Calculated results with some random noise added

| compound | symmetry | case | functional | remark | result |
|---|---|---|---|---|---|
| rutile TiO2 | - | Y(Ti) diffusing via V(Ti) carrying total charge -5 | approximate r2SCAN | The guest and the vacancy have formal charges of one sign, so they may repel, and be kept together only by the definition | migration energy (along [0 0 1]) 2.51 eV |
| monoclinic HfO2 | - | complex of one Nb atom in place of a host Hf atom and the Si_Hf substitutional defect at nearest-neighbour separation | approximate HSE06 | some electrons of Si_Hf(-2) may be the host's own | pair binding energy (Nb_Hf(-1) + Si_Hf(-2) → Nb_Hf–Si_Hf(-3)) -0.57 eV |
| α-Al2O3 | R-3c | Si occupying one Al site with a single Ca atom replacing Al as its nearest neighbour | approximate HSE06 | - | (+1/0) level measured from the valence band maximum 1.11 eV |
| hexagonal La2O3 | - | nearest-neighbour configuration of the Zr-on-La substitution and Y on the La sublattice | approximate HSE06 | - | binding energy of the complex formed via Y_La(0) + Zr_La(-1) → Y_La–Zr_La(-1) -0.36 eV |
| Hf0.5Zr0.5O2 in hafnia's polar orthorhombic form, with Hf and Zr in alternate (001) planes | - | Y on the Zr sublattice and a single W atom replacing Hf side by side | approximate HSE06 | - | binding energy (positive if they attract) (between neutral defects) 3.35 eV |
| baddeleyite (ZrO2) | - | complex of the Ge-on-Zr substitution and Mg substituting for Zr at nearest-neighbour separation | approximate HSE06 | the host may rearrange around Ge_Zr–Mg_Zr(0) | binding energy, neutral complex from neutral partners 0.53 eV |
| Si | - | gold substitutional paired with interstitial vanadium | approximate hybrid DFT (HSE06) | - | trap level Et − Ev (+/0) 0.15 eV |
| wurtzite ZnO | - | chlorine atom occupying an oxygen site paired with a tin atom occupying a zinc site | approximate HSE06 | - | pair binding energy for a Fermi level at mid-gap -1.26 eV |
| zinc-blende ZnSe | - | complex of a V_Se vacancy and a missing Zn atom | approximate HSE06 | - | charge transition level (0/-2) below the conduction band minimum 0.77 eV |
| α-quartz SiO2 | P3221 | interstitial O next to interstitial O | approximate HSE06 | - | +1/0 ionization level above the VBM 1.1 eV |
| β-Ga2O3 | - | Fe at a site normally held by Ga and substitutional Be on the Ga site on neighbouring sites | approximate HSE06 | - | equilibrium binding energy at mid-gap -0.37 eV |
| BN | - | interstitial Mn atoms in the 0 charge state, hexagonal, unpaired electrons: 3 | approximate HSE06 | - | migration energy (within the (0 0 1) plane) 0.8 eV |
| wurtzite GaN | - | Sc on Ga's site next to Sn on Ga's site | approximate HSE06 | - | binding energy (Fermi level at the valence band's top) -0.13 eV |
| fcc Ag | - | Ni on Ag moving with a neighbouring V_Ag | approximate r2SCAN | - | diffusion barrier (in all three dimensions) 1.07 eV |
| zinc-blende GaAs | F-43m | B on Ga's site next to In on Ga's site | approximate HSE06 | - | binding energy (positive if they attract) (B_Ga(0) + In_Ga(0) → B_Ga–In_Ga(0)) 0.01 eV |
| cubic BAs | - | C_As-V_B complex | approximate HSE06 | - | complex binding energy with E_F at mid-gap 0.52 eV |
| 4H-SiC | - | nearest-neighbor pair of an O atom at an interstitial site and P on the C site | approximate HSE06 | P_C–O_i(+1) is lower with its parts further apart; at or just beyond a band edge in HSE06 | location of ε(+3/+1) above the valence band edge -0.2 eV |
| ZrSiO4 | I41/amd | V_O vacancy beside a fluorine atom occupying an oxygen site | approximate HSE06 | - | transition level above valence band (+1/-1) 5.37 eV |
| tetragonal SrTiO3 | - | complex of an empty Ti lattice site and the H_i defect at nearest-neighbour separation | approximate HSE06 | sensitive to the host's soft mode; the perfect host can distort, which the reference lacks; v_Ti can rearrange into a lower defect | binding energy associated with v_Ti(-4) + H_i(+1) → v_Ti–H_i(-3) 1.82 eV |
| hafnon (HfSiO4) | - | oxygen vacancy next to a missing silicon atom | approximate HSE06 | the host may rearrange around v_O–v_Si(+1); v_O–v_Si can rearrange into a lower defect | transition level above valence band (+1/-2) 2.89 eV |
| 2H-MoS2 | - | C in place of one S atom | approximate HSE06 | - | ε(0/-1) − E_V 0.37 eV |
| zinc-blende GaP | - | H at an interstitial site and an extra H atom between lattice sites on neighbouring sites | approximate HSE06 | - | binding energy when E_F lies at the conduction band's bottom 0.25 eV |
| In2O3 | Ia-3 | vacancy-assisted Hf on In sites (with V_In) with charge -2, bixbyite | approximate r2SCAN | - | migration enthalpy (in all three dimensions) 3.04 eV |
| bixbyite Sc2O3 | - | Si replacing a Sc atom next to a missing O atom | approximate HSE06 | - | position of the -1/-3 level above the VBM 5.37 eV |
| wurtzite AlN | - | first-neighbour pair formed by one Mg atom in place of a host Al atom and B on the Al sublattice | approximate HSE06 | - | neutral binding energy 1.15 eV |
| CdTe | F-43m | interstitial Fe atoms with charge +2, zinc-blende, unpaired electrons: 4 | approximate r2SCAN | The search reached its limit of time before it had tried every likely hop, so a lower path is likelier than usual | rate-limiting migration barrier (in all three dimensions) 0.28 eV |
| zinc-blende AlAs | - | one C atom in place of a host As atom next to interstitial H | approximate HSE06 | - | equilibrium binding energy at the valence band's top 0.98 eV |
| crystalline InGaZnO4, with Ga and Zn ordered in rows | - | 1NN complex of interstitial O with one Ga atom in place of a host Zn atom | approximate HSE06 | - | binding energy of the complex formed via Ga_Zn(+1) + O_i(0) → Ga_Zn–O_i(+1) -0.47 eV |